Calculated results with some random noise added

With approximate HSE, we obtain for F on O's site next to a vacancy of O in monoclinic HfO2 in P21/c a complex binding energy (F$_{O}^{0}$ + V$_{O}^{-1}$ -> (F$_{O}$-V$_{O}$)$^{-1}$, positive means attraction) of 0.53 eV.